Q: What does ML-DFT (r2SCAN) give for Nb2CuZn3 (space group P63/mmc)?
A: The free-carrier plasma frequency is 3.42 eV.

Q: What does ML-DFT (r2SCAN) give for trigonal ScFeW (space group P-3m1)?
A: The free-carrier plasma frequency is 2.53 eV.

Q: What does ML-DFT (r2SCAN) give for La6TaTi6Fe2Co (space group R-3m)?
A: The free-carrier plasma frequency is 2.44 eV.

Q: What does ML-DFT (r2SCAN) give for trigonal ordered ZrSn1.5Si0.5 (space group P-3m1)?
A: The free-carrier plasma frequency is 4.27 eV.